# Values estimated by a neural network for possibly hypothetical materials (not calculations)

ML-r2SCAN run on NbWIr2 in P4/mmm, no. 123 finished: reflectivity at 633 nm = 52.7 %
ML-r²SCAN+rVV10 with HSE06 band edges run on anti-Ruddlesden–Popper Ca4Bi2O, carbon substituting for oxygen, at the chemical potential limit most favorable to the defect (remark: further charges may be stable) finished: defect formation energy at the valence band maximum (q = 0) = 2.07 eV
ML-r2SCAN run on Ag2Mg3F8 in C2/m, no. 12 finished: electron Fröhlich coupling constant = 3.71
ML-r2SCAN run on CuZnAlS3 in Cm, no. 8 finished: electron polaron effective mass = 0.264 m_0
ML-r2SCAN run on Y2Ta5Nb5Ni5Ag3 in Pm, no. 6 finished: elastic modulus (E) = 157 GPa
ML-r²SCAN+rVV10 run on Ca2InSnSe5 in I4/mmm, no. 139 finished: E_coh with spin-orbit coupling = 3.78 eV per atom
ML-HSE06 run on Ag3ScSe3 in R-3 finished: estimated band gap with SOC = 1.47 eV
ML-r²SCAN+rVV10 run on C6H4Li2N4 in P2_1/c, no. 14 finished: estimated change in the smallest direct energy gap per unit volumetric strain = 0.69 eV
ML-r2SCAN run on Sr2Pd3RhSi4 in P-4m2 finished: single-crystal elastic constant C11 = 170 GPa
ML-r2SCAN run on Y2PtSn in P2_1/m, no. 11 finished: single-crystal elastic constant C13 = 58 GPa
ML-r2SCAN run on ScRu2Ag10 in Cmcm, no. 63 finished: reflectivity at 450 nm = 60.6 %
ML-r2SCAN run on Rh3Sn2Ge in P-6, no. 174 finished: visible transmittance T_vis at a film thickness of 10 nm = 30.4 %
ML-r²SCAN+rVV10 run on tetragonal AlInP2(001) [zincblende (100)] on hexagonal MnSb(10-10) finished: shortest interatomic distance across the interface = 2.50 Å
ML-r²SCAN+rVV10 run on Mg16ZnTe2Se3S12 in Cm, (010) surface finished: estimated forbidden gap width at the crystal surface = 2.65 eV
ML-r²SCAN shifted to the HSE06 gap run on LiS3 in P2_1/c, no. 14 finished: E_onset (direct absorption, α = 1/μm) = 2.29 eV
ML-r2SCAN run on Cu2CdGeS4 in Pmn2_1, no. 31 finished: largest energy harvesting figure of merit e_31,f²/ε = 1.05 GPa
ML-r2SCAN run on Y4Cu3Sn in R-3m, no. 166 finished: E_coh per atom = 4.29 eV per atom
ML-r2SCAN run on Hf3Ir5 in I-4m2, no. 119 finished: worst-axis resistivity scaling figure of merit ρ_0 × λ = 24.7 ×10⁻¹⁶ Ω m²
ML-r2SCAN run on HfCuBe2 in P4/nmm, no. 129 finished: ρλ product along the best axis = 10.5 ×10⁻¹⁶ Ω m²
ML-r2SCAN run on La5Ag4Cu in P4/mmm, no. 123 (remark: probably metallic, and in good metals electrons carry most of the heat) finished: glass limit of κ_lat = 0.401 W/m·K
ML-r2SCAN run on Ca3Pd5 in Pbam, no. 55 finished: longitudinal sound velocity = 4.17 km/s
ML-r²SCAN + spin-orbit coupling run on CH5B9Br5Cs in P4/nmm, no. 129 finished: E_g (r2SCAN+SOC) = 3.78 eV
ML-GW (G0W0@r²SCAN) run on LiCu2B3S6 in P-4 finished: estimated SOC-corrected minimum direct gap = 2.96 eV
ML-r2SCAN run on CoPd12Cu3 in P4/mmm, no. 123 finished: magnetic polarization J = 0.241 T